## BAgZnF₆ (Amm2, orthorhombic)
ML-r2SCAN shifted to the HSE06 gap results
direct-transition absorption onset at α = 10 × 10⁴ cm⁻¹: 7.88 eV

## RbSnPaTe4 (C2221)
ML-r2SCAN+rVV10 shifted to the HSE06 gap results
direct-transition absorption onset at α = 10 × 10⁴ cm⁻¹: 1.74 eV

## Na₇Te₂O₆ (Cc, monoclinic)
ML-r2SCAN+U shifted to the HSE06 gap results
direct-transition absorption onset at α = 10 × 10⁴ cm⁻¹: 2.57 eV

## Zn8PbGe3Si4P16 (I-4)
ML-r2SCAN shifted to the HSE06 gap results
direct-transition absorption onset at α = 10 × 10⁴ cm⁻¹: 2.52 eV

## AuMoF₆ (P1̄, triclinic)
ML-r2SCAN+rVV10 shifted to the HSE06 gap results
direct-transition absorption onset at α = 10 × 10⁴ cm⁻¹: 1.99 eV

## Dy₆H₈S₅ (R3̄m, rhombohedral)
ML-r2SCAN+rVV10 shifted to the HSE06 gap results
direct-transition absorption onset at α = 10 × 10⁴ cm⁻¹: 3.20 eV

## Cu3Al4(PO4)6 (P-1)
ML-r2SCAN+U shifted to the HSE06 gap results
direct-transition absorption onset at α = 10 × 10⁴ cm⁻¹: 4.64 eV

## BaSr3Si10O6N12 (P1)
ML-r2SCAN shifted to the HSE06 gap results
direct-transition absorption onset at α = 10 × 10⁴ cm⁻¹: 6.54 eV

## Au₄In₃AlSe₈ (P1, triclinic)
ML-r2SCAN shifted to the HSE06 gap results
direct-transition absorption onset at α = 10 × 10⁴ cm⁻¹: 2.55 eV

## CsLiF2 (I4/mcm)
ML-r2SCAN shifted to the HSE06 gap results
direct-transition absorption onset at α = 10 × 10⁴ cm⁻¹: 9.17 eV

## C₂₆H₁₈I₂N₂Pd (P1̄, triclinic)
ML-r2SCAN+rVV10 shifted to the HSE06 gap results
direct-transition absorption onset at α = 10 × 10⁴ cm⁻¹: 3.01 eV

## Cs₃MnCd₂Br₃Cl₆ (P3̄m1, trigonal)
ML-r2SCAN+U+rVV10 shifted to the HSE06 gap results
direct-transition absorption onset at α = 10 × 10⁴ cm⁻¹: 5.06 eV

## YScGa₂Ag₄S₈ (Immm, orthorhombic)
ML-r2SCAN+rVV10 shifted to the HSE06 gap results
direct-transition absorption onset at α = 10 × 10⁴ cm⁻¹: 2.95 eV

## C7H8Cl2OS2 (P-1)
ML-r2SCAN+rVV10 shifted to the HSE06 gap results
direct-transition absorption onset at α = 10 × 10⁴ cm⁻¹: 3.88 eV

## Ca₃Fe₄(PO₄)₆ (P1̄, triclinic)
ML-r2SCAN+U shifted to the HSE06 gap results
direct-transition absorption onset at α = 10 × 10⁴ cm⁻¹: 4.25 eV

## Li₂YSbS₄ (Imma, orthorhombic)
ML-r2SCAN shifted to the HSE06 gap results
direct-transition absorption onset at α = 10 × 10⁴ cm⁻¹: 3.09 eV

## KRbWSe₄ (P4/mmm, tetragonal)
ML-r2SCAN+rVV10 shifted to the HSE06 gap results
direct-transition absorption onset at α = 10 × 10⁴ cm⁻¹: 2.38 eV

## NaRa2BiCl8 (P2/m)
ML-r2SCAN shifted to the HSE06 gap + SOC results
direct-transition absorption onset at α = 10 × 10⁴ cm⁻¹: 3.93 eV

## CeTiO3 (P21/c)
ML-r2SCAN+U shifted to the HSE06 gap results
direct-transition absorption onset at α = 10 × 10⁴ cm⁻¹: 1.91 eV

## ScGeO₂(BO₃) (P2₁/c, monoclinic)
ML-r2SCAN shifted to the HSE06 gap results
direct-transition absorption onset at α = 10 × 10⁴ cm⁻¹: 6.84 eV

## K₅Se₃ (I4/m, tetragonal)
ML-r2SCAN+rVV10 shifted to the HSE06 gap results
direct-transition absorption onset at α = 10 × 10⁴ cm⁻¹: 3.48 eV

## CsRbSe₂ (Pmc2₁, orthorhombic)
ML-r2SCAN shifted to the HSE06 gap results
direct-transition absorption onset at α = 10 × 10⁴ cm⁻¹: 3.13 eV

## Li₅Cr₂V₃O₁₀ (P1̄, triclinic)
ML-r2SCAN+U shifted to the HSE06 gap results
direct-transition absorption onset at α = 10 × 10⁴ cm⁻¹: 3.14 eV

## Gd₂S₄O₁₅ (P1̄, triclinic)
ML-r2SCAN shifted to the HSE06 gap results
direct-transition absorption onset at α = 10 × 10⁴ cm⁻¹: 8.15 eV

## Tl3CaV2Cl9 (P-3m1)
ML-r2SCAN+U shifted to the HSE06 gap results
direct-transition absorption onset at α = 10 × 10⁴ cm⁻¹: 5.23 eV

## C₄H₁₄O₆P₂Si (P1, triclinic)
ML-r2SCAN+rVV10 shifted to the HSE06 gap results
direct-transition absorption onset at α = 10 × 10⁴ cm⁻¹: 8.54 eV

## Ba₂Lu₄Mg₃HgS₁₂ (Cmcm, orthorhombic)
ML-r2SCAN shifted to the HSE06 gap results
direct-transition absorption onset at α = 10 × 10⁴ cm⁻¹: 3.88 eV

## Cd₂BeTe₃ (C2, monoclinic)
ML-r2SCAN+rVV10 shifted to the HSE06 gap results
direct-transition absorption onset at α = 10 × 10⁴ cm⁻¹: 3.15 eV

## Ca₅Y₃F₁₉ (I4cm, tetragonal)
ML-r2SCAN shifted to the HSE06 gap + SOC results
direct-transition absorption onset at α = 10 × 10⁴ cm⁻¹: 9.63 eV

## rubidium difluorophosphate (Pnma, orthorhombic)
ML-r2SCAN shifted to the HSE06 gap results
direct-transition absorption onset at α = 10 × 10⁴ cm⁻¹: 9.33 eV

## MnNi₃P₄O₂₀ (P4₁22, tetragonal)
ML-r2SCAN+U shifted to the HSE06 gap results
direct-transition absorption onset at α = 10 × 10⁴ cm⁻¹: 2.12 eV

## Fr2NaYCl6 (Fm-3m)
ML-r2SCAN+rVV10 shifted to the HSE06 gap results
direct-transition absorption onset at α = 10 × 10⁴ cm⁻¹: 6.82 eV